Estimated by a model fitted to DFT

[surrogate r2SCAN+rVV10] Hf5Si3(0001) [P6_3/mcm] on Ca3WO6(001) [P2_1/c] (remark: this method failed a lab check: work of separation): work of separation per unit area = 2.06 J/m²
[surrogate r2SCAN+rVV10] FeRh(110) [Pm-3m] on AlTi4N3(0001) [P6_3/mmc]: work of separation per unit area = 4.68 J/m²
[surrogate r2SCAN+rVV10] ZnGeAs2(110) [I-42d] on Sr2Sn(001) [Pnma]: work of separation per unit area = 1.28 J/m²
[surrogate r2SCAN+rVV10] Fm-3m Co2MnSi(110) on P63/mmc BN(0001) (remark: this method failed a lab check: work of separation): work of separation per unit area = 0.42 J/m²